compound  theory  remark  index of refraction at 633 nm
amorphous Si58P20Ti18Zr4 oxide  ML-r²SCAN with HSE06's shift  a learned potential made the glass; this method failed a lab check  1.620